Values estimated by a neural network for materials that may not exist

[ML-r²SCAN with HSE06 band edges] PtSn–silicon (111) interface, with B segregation (remark: this method failed a lab check): barrier height ΦBn = 0.85 eV
[ML-r²SCAN with HSE06 band edges] HfOs–AlGaN2 (000-1) interface (remark: this method failed a lab check): barrier height ΦBn = 1.90 eV
[ML-r²SCAN with HSE06 band edges] PdGa–aluminum nitride (0001) interface (remark: this method failed a lab check): barrier height ΦBn = 2.68 eV
[ML-r²SCAN with HSE06 band edges] Ti5Sn3 on 3C-SiC(110) (remark: this method failed a lab check): barrier height ΦBn = 0.31 eV
[ML-r²SCAN with HSE06 band edges] hafnium trialuminide–SiGe (110) interface (remark: this method failed a lab check): barrier height ΦBn = 0.57 eV
[ML-r²SCAN with HSE06 band edges] ruthenium diboride–beryllium telluride (110) interface (remark: this method failed a lab check): barrier height ΦBn = 1.54 eV
[ML-r²SCAN with HSE06 band edges] palladium diantimonide–Ga2AsSb (110) interface (remark: this method failed a lab check): barrier height ΦBn = 0.30 eV
[ML-r²SCAN with HSE06 band edges] VSn2–β-Ga2O3 (001) interface (remark: this method failed a lab check): barrier height ΦBn = 0.45 eV
[ML-r²SCAN with HSE06 band edges] MoRh3 on diamond(001) (remark: this method failed a lab check): barrier height ΦBn = 4.36 eV
[ML-r²SCAN with HSE06 band edges] Ag3Sn–α-Ga2O3 (0001) interface (remark: this method failed a lab check): barrier height ΦBn = 1.61 eV
[ML-r²SCAN with HSE06 band edges] LaGa2 on Ge(110) (remark: this method failed a lab check): barrier height ΦBn = 0.51 eV
[ML-r²SCAN with HSE06 band edges] NbNi3–F-terminated diamond (001) interface (remark: this method failed a lab check): barrier height ΦBn = 1.08 eV